Provenance: each value below was estimated by a machine-learned model emulating the named method, and none was calculated or measured. Some random noise has been added.

For the As-Zn pair (As_Si–Zn_Si) in diamond cubic elemental silicon (Fd-3m), the association energy (neutral pair from neutral constituents, positive = bound) expected from ML-predicted hybrid DFT (HSE06) is 1.8 eV.
ML-predicted hybrid DFT (HSE06) association energy for neutral pair from neutral constituents (positive means attraction) for the complex formed by a vanadium substitutional on Si and a Ba substitutional on Ge in zincblende SiGe (chemically ordered alloy): 2.70 eV.
The ML-predicted hybrid DFT (HSE06) result for the trap binding energy (last interstitial only, all species neutral, positive if trapped) of the Ga4V cluster in elemental silicon after capturing a single Sc interstitial is 2.1 eV.
Checked the ML-predicted DFT (r2SCAN) interface segregation energy (referenced to the dopant inside the semiconductor, negative if the best interface site attracts it) for Al substituting for Si at the silicon(111) face beneath a layer of TaCr2 (remark: an idealized interface) and got about -1.7 eV.
For platinum(111) on titanium dioxide (110) (rutile structure) with O at an areal density of 14.4 nm^-2 trapped beneath the film (remark: not checked against measurements), the ML-predicted DFT (r2SCAN) separation energy per unit area (after relaxation, impurity kept on the side that minimizes the energy) is 0.1 J/m^2.
[ML-predicted hybrid DFT (HSE06)] The total binding energy (fully separated minus clustered, neutral charge states throughout) for the dopant-decorated vacancy C3SiV in diamond-cubic Ge is 0.20 eV.
